ML estimates

According to ML-r²SCAN, Ti10Ge2B3Pd30 (R-3) has a mean linear thermal expansion at 300 K of 11.2 ppm/K.
At the ML-r²SCAN+rVV10, quasi-harmonic to first order level, AsB<sub>2</sub>Sb (#115) shows a mean linear thermal expansion at 300 K by r2SCAN of 4.4 10⁻⁶/K.
According to ML-r²SCAN, quasi-harmonic to first order, ScCo (Pm-3m) has a mean linear thermal expansion at 300 K by r2SCAN of 11.1 10⁻⁶/K.
According to ML-r²SCAN+rVV10, SrPdSe (F-43m) has a mean linear thermal expansion at 300 K of 17.1 ppm/K.
According to ML-r²SCAN, quasi-harmonic to first order, Al<sub>2</sub>DyMg<sub>2</sub>O<sub>9</sub>Pa (#2) has a mean linear thermal expansion at 300 K by r2SCAN of 8.6 10⁻⁶/K.
At the ML-r²SCAN+rVV10, quasi-harmonic to first order level, Br<sub>6</sub>SnTc<sub>2</sub> (#143) shows a mean linear thermal expansion at 300 K by r2SCAN of 21.7 10⁻⁶/K.
According to ML-r²SCAN, quasi-harmonic to first order, CdNi (#227) has a mean linear thermal expansion at 300 K by r2SCAN of 15.8 10⁻⁶/K.
At the ML-r²SCAN, quasi-harmonic to first order level, Ba<sub>2</sub>PdSr<sub>4</sub> (#10) shows a mean linear thermal expansion at 300 K by r2SCAN of 18.0 10⁻⁶/K.
According to ML-r²SCAN, CdGe<sub>2</sub>O<sub>5</sub> (#127) has a mean linear thermal expansion at 300 K of 5.9 ppm/K.
At the ML-r²SCAN, quasi-harmonic to first order level, AlBaCaO<sub>6</sub>Ta (#216) shows a mean linear thermal expansion at 300 K by r2SCAN of 9.1 10⁻⁶/K.
At the ML-r²SCAN, quasi-harmonic to first order level, CrN<sub>3</sub>U (#62) shows a mean linear thermal expansion at 300 K by r2SCAN of 6.3 10⁻⁶/K.
According to ML-r²SCAN, quasi-harmonic to first order, C<sub>2</sub>ClNO (#2) has a mean linear thermal expansion at 300 K by r2SCAN of 28.4 10⁻⁶/K.
According to ML-r²SCAN, quasi-harmonic to first order, Lu2RhAl (Cm) has a mean linear thermal expansion at 300 K by r2SCAN of 10.5 10⁻⁶/K.
According to ML-r²SCAN, quasi-harmonic to first order, O<sub>4</sub>PbZn<sub>3</sub> (#54) has a mean linear thermal expansion at 300 K by r2SCAN of 5.5 10⁻⁶/K.
At the ML-r²SCAN level, C<sub>6</sub>H<sub>16</sub>BrN (#4) shows a mean linear thermal expansion at 300 K of 28.2 ppm/K.
At the ML-r²SCAN, quasi-harmonic to first order level, Na<sub>2</sub>O<sub>3</sub>Zr (#15) shows a mean linear thermal expansion at 300 K by r2SCAN of 15.4 10⁻⁶/K.